Machine-learning estimates, not calculations

Cmcm CaAg(010) on Pm-3m Cu3Au(111) was studied in ML-r2SCAN+rVV10, where its work of separation equals 2.05 J/m².
F-43m ZnSe(110) on Pnma Sb2Se3(101) was studied in ML-r2SCAN+rVV10, where its work of separation equals 0.26 J/m².
Within ML-r2SCAN+rVV10, C2/m Ga2O3(100) on Pnnm FeSe2(001) is found to have a work of separation of 0.49 J/m².
trigonal ZrTe2(0001) on a cubic BaTe(100) substrate was studied in ML-r2SCAN+rVV10 (remark: this method failed a lab check: work of separation), where its work of separation equals 0.37 J/m².
Within ML-r2SCAN+rVV10, tetragonal Co2B(211) on a hexagonal Re(10-10) substrate is found to have a work of separation of 5 J/m².
Within ML-r2SCAN+rVV10, the orthorhombic perovskite-type SrSnO3(001)/CuPd(110) interface (remark: this method failed a lab check: a work of adhesion's change between two substrates) is found to have a work of separation of 1.51 J/m².
cubic Cu3TaS4(110) on a cubic KCl(110) substrate was studied in ML-r2SCAN+rVV10, where its work of separation equals 0.53 J/m².
hexagonal Pd2Si(11-21) on a tetragonal Nb5Si3(110) substrate was studied in ML-r2SCAN+rVV10, where its work of separation equals 3.69 J/m².
Cmc21 MoP2(010) on P63/mmc NiSb(10-11) was studied in ML-r2SCAN+rVV10, where its work of separation equals 1.89 J/m².
P6/mmm NdGa2(10-11) on P6/mmm LaCu2(10-11) was studied in ML-r2SCAN+rVV10, where its work of separation equals 2.31 J/m².
hexagonal Ru(10-10) on a body-centered tetragonal In(101) substrate was studied in ML-r2SCAN+rVV10, where its work of separation equals 3.14 J/m².
Within ML-r2SCAN+rVV10, orthorhombic Nb2C(201) on an orthorhombic AlGaN2(010) [wurtzite (10-10)] substrate (remark: this method failed a lab check: work of separation) is found to have a work of separation of 2.95 J/m².
Within ML-r2SCAN+rVV10, fcc Pd(100) on an orthorhombic ZrGeTe4(010) substrate (remark: this method failed a lab check: work of separation) is found to have a work of separation of 1.83 J/m².
Pm-3m HfRu(110) on P4/nmm TmOI(001) was studied in ML-r2SCAN+rVV10 (remark: this method failed a lab check: work of separation), where its work of separation equals 0.83 J/m².
Within ML-r2SCAN+rVV10, AlB2-type ThNi2(10-11) on a tetragonal Ba2SnO4(001) substrate (remark: this method failed a lab check: work of separation) is found to have a work of separation of 1.13 J/m².
Within ML-r2SCAN+rVV10, rock-salt TbAs(100) on a rutile RuO2(110) substrate is found to have a work of separation of 2.35 J/m².
cubic CoSi2(110) on an orthorhombic Rh2O3(100) substrate was studied in ML-r2SCAN+rVV10 (remark: this method failed a lab check: work of separation), where its work of separation equals 3.18 J/m².
Within ML-r2SCAN+rVV10, cubic YIr2(110) on a hexagonal Ti(0001) substrate is found to have a work of separation of 5.54 J/m².
B2 HoRh(111) on a hexagonal WN(10-12) substrate was studied in ML-r2SCAN+rVV10, where its work of separation equals 4.16 J/m².
Within ML-r2SCAN+rVV10, L21 Co2FeAl(110) on an orthorhombic ZrGeTe4(010) substrate (remark: this method failed a lab check: work of separation) is found to have a work of separation of 1.06 J/m².
TaN(11-20) [P-62m] on a cubic BaMoO3(100) substrate was studied in ML-r2SCAN+rVV10, where its work of separation equals 2.2 J/m².
cubic Ir(100) on a monoclinic Pd7Se2(100) substrate was studied in ML-r2SCAN+rVV10, where its work of separation equals 3.81 J/m².
orthorhombic AuSn4(001) on an orthorhombic Ca3SiO(110) substrate was studied in ML-r2SCAN+rVV10 (remark: this method failed a lab check: work of separation), where its work of separation equals 1.52 J/m².
the Al2O3(0001) (corundum type)/Sc(0001) interface was studied in ML-r2SCAN+rVV10 (remark: this method failed a lab check: a work of adhesion's change between two substrates), where its work of separation equals 2.36 J/m².
Within ML-r2SCAN+rVV10, rock-salt NdTe(100) on a tetragonal LaCuOS(001) substrate (remark: this method failed a lab check: work of separation) is found to have a work of separation of 1.33 J/m².
Within ML-r2SCAN+rVV10, orthorhombic YGe3(021) on a cubic PdCu3(100) substrate is found to have a work of separation of 2.69 J/m².
tetragonal Ta2B(211) on a hexagonal LaGa2(10-12) substrate was studied in ML-r2SCAN+rVV10, where its work of separation equals 2.91 J/m².
Within ML-r2SCAN+rVV10, tetragonal Ta2B(101) on a tetragonal SnO2(100) substrate (remark: this method failed a lab check: work of separation) is found to have a work of separation of 3.61 J/m².
orthorhombic ScAlN2(010) [wurtzite (10-10)] on a cubic PbS(110) substrate was studied in ML-r2SCAN+rVV10, where its work of separation equals 1.34 J/m².
Cu(111) on TaN-ended Ta2N(10−11) (ε-Fe2N structure) was studied in ML-r2SCAN+rVV10 (remark: this method has passed no lab check, and failed one on pairs that react), where its work of separation equals 2.6 J/m².
P42/mnm IrO2(101) on R-3m B6O(0001) was studied in ML-r2SCAN+rVV10 (remark: this method failed a lab check: work of separation), where its work of separation equals 4.81 J/m².
β-Mo2N(100) on a rhombohedral Sr2NBr(10-14) substrate was studied in ML-r2SCAN+rVV10 (remark: this method failed a lab check: work of separation), where its work of separation equals 1.26 J/m².